# Predictions of a model fitted to DFT for possibly hypothetical materials

With ML-r2SCAN meta-GGA, we obtain for CoSi2 on AlGaAs2(001) an interfacial energy of 1.61 J/m^2. Calculations on a Ba contact to GaAs(100) with ML-r2SCAN meta-GGA yield an interfacial energy of -2.39 J/m^2. Calculations on a WGe2 contact to Si(110), with segregated Ga with ML-r2SCAN meta-GGA yield an interfacial energy of 0.96 J/m^2. With ML-r2SCAN meta-GGA, we obtain for NbIr on Si(001) an interfacial energy of 0.24 J/m^2.